Estimates from a network trained on simulations for possibly hypothetical materials (not simulated directly).

According to ML-DFT-HSE06, amorphous Si₂₃.₆La₁₁.₆O₆₄.₇ (remark: a learned potential made the glass) has a predicted energy gap including band tails of 5.81 eV. At the ML-DFT-r2SCAN level, amorphous Al₃₈Sc₂O₆₀ (remark: a learned potential made the glass) shows a predicted energy gap including band tails of 4.15 eV. According to ML-DFT-r2SCAN, amorphous Si₂₄.₆Sr₁₅.₇O₄₉.₆N₁₀.₂ (remark: a learned potential made the glass) has a predicted energy gap including band tails of 3.49 eV. At the ML-DFT-HSE06 level, amorphous SiSbTeSe (atomic ratio Si:Sb:Te:Se = 9:16:12:63) (remark: a learned potential made the glass) shows a predicted band gap Eg excluding band-tail states of 1.75 eV. According to ML-DFT-r2SCAN, amorphous Al₂₆.₁Si₁₂.₉O₅₃.₁N₇.₉ (remark: a learned potential made the glass) has a predicted energy gap including band tails of 3.65 eV. At the ML-DFT-HSE06 level, amorphous Ta54Si46 oxide (remark: a learned potential made the glass) shows a predicted energy gap including band tails of 5.02 eV. At the ML-r²SCAN+D3 level, amorphous GaAsSe (atomic ratio Ga:As:Se = 7:44:49) (remark: a learned potential made the glass) shows a predicted band gap Eg excluding band-tail states of 1.56 eV. According to ML-DFT-HSE06, amorphous SnGeTeS (atomic ratio Sn:Ge:Te:S = 13:12:50:25) (remark: a learned potential made the glass) has a predicted band gap Eg excluding band-tail states of 1.42 eV.